Estimates for ideal, clean interfaces

surrogate r2SCAN+rVV10 run on hexagonal HfB2(11-20) grown on tetragonal MoO2(001) finished: W_sep = 3 J/m²
surrogate r2SCAN+rVV10 run on CrSi2-type TaGe2(10-10) grown on tetragonal Zr5Te4(100) finished: W_sep = 1.3 J/m²
surrogate r2SCAN+rVV10 run on tetragonal Nb3Si2(100) grown on tetragonal Ti5Te4(110) finished: W_sep = 1.8 J/m²
surrogate r2SCAN+rVV10 run on hexagonal Tm(10-10) grown on monoclinic ScTaO4(110) (remark: this method failed a lab check: work of separation) finished: W_sep = 2 J/m²
surrogate r2SCAN+rVV10 run on Al3Sc(111) bonded to VSi2(0001) (C40 type) (remark: this method has passed no lab check, and failed one on pairs that react) finished: W_sep = 2.9 J/m²
surrogate r2SCAN+rVV10 run on hexagonal Hf5Ge3(10-10) grown on trigonal Ag2F(10-10) finished: W_sep = 3.6 J/m²
surrogate r2SCAN+rVV10 run on trigonal Tm2O2S(01-11) grown on α-GaF3(01-12) finished: W_sep = 0.9 J/m²
surrogate r2SCAN+rVV10 run on chalcopyrite MgGeAs2(110) grown on rhombohedral RbTmO2(10-11) finished: W_sep = 0.7 J/m²